Estimated by a model fitted to DFT

## alpha-quartz SiO2, interstitial fluorine beside a zinc atom occupying a silicon site
surrogate HSE06 results
binding energy when E_F lies at the valence band's top: 0.64 eV

## bixbyite In2O3, first-neighbour pair formed by one Cu atom in place of a host In atom and an extra O atom between lattice sites
ML-HSE06 results
neutral-state association energy: 1.41 eV

## 4H-SiC, O replacing a C atom next to a Fe interstitial
ML-predicted HSE06 results
charge-conserving binding energy for O_C(+1) + Fe_i(+1) → O_C–Fe_i(+2): 0.64 eV

## tetragonal rutile SnO2, Mg_Sn-Mg_Sn pair
estimated HSE06 results
binding energy for all-neutral constituents: 1.73 eV